# A fitted model's guesses

C$_{12}$H$_8$As$_2$N$_4$ (C2/c), (1 0 0) surface plane, from the bulk band edges; ML-hybrid DFT (HSE06); ionization energy: 5.56 eV
SrTmAgTe$_3$ (Cmcm), (0 0 1) surface plane, from the bulk band edges; ML-hybrid DFT (HSE06) (remark: 4f levels left out); ionization energy: 5.00 eV
LuCoS$_3$O$_{13}$ (Cm), (0 1 0) surface plane, from the bulk band edges; ML-DFT (r2SCAN); ionization energy: 8.99 eV
GaBi$_7$Mo$_{12}$O$_{48}$ (R$\bar{3}$m), (11$\bar{2}$3) surface plane, from the bulk band edges; ML-DFT (r2SCAN); ionization energy: 7.60 eV
monoclinic strontium cobalt tungstate, (1 0 $\bar{1}$) surface plane, from the bulk band edges; ML-hybrid DFT (HSE06); ionization energy: 6.48 eV
barium metavanadate (C2/m), (1 0 0) surface plane, from the bulk band edges; ML-DFT (r2SCAN); ionization energy: 8.07 eV
spiroffite-type Co$_2$Te$_3$O$_8$, (1 1 1) surface plane, from the bulk band edges; ML-DFT (r2SCAN); ionization energy: 5.49 eV
Sb$_3$O$_4$ (Pbam), (1 2 0) surface plane, from the bulk band edges; ML-hybrid DFT (HSE06); ionization energy: 5.37 eV
BeInCl$_3$ (C2/m), (2 0 $\bar{1}$) surface plane, from the bulk band edges; ML-r2SCAN+rVV10; ionization energy: 6.36 eV
scandium disilicate (C2/m), (1 1 1) surface plane, from the bulk band edges; ML-DFT (r2SCAN); ionization energy: 7.28 eV
PrVO4 (P21/c), (100) surface, from the bulk band edges; ML-hybrid DFT (HSE06) (remark: 4f levels left out); ionization energy: 7.94 eV
V$_3$MoO$_6$ (Ia$\bar{3}$), (1 1 1) surface plane, from the bulk band edges; ML-DFT (r2SCAN); ionization energy: 4.36 eV
K$_3$Na$_3$V$_4$GaBO$_{16}$ (P$\bar{1}$), (0 1 $\bar{2}$) surface plane, from the bulk band edges; ML-DFT (r2SCAN); ionization energy: 6.81 eV
fluorite thorium oxide, (3 3 1) surface plane, from the bulk band edges; ML-hybrid DFT (HSE06); ionization energy: 6.17 eV
Y2Si3O3N4 (P21), (10-2) surface, from the bulk band edges; ML-DFT (r2SCAN); ionization energy: 5.44 eV
NaFeCl3 (Cmcm), (011) surface, from the bulk band edges; ML-hybrid DFT (HSE06); ionization energy: 7.15 eV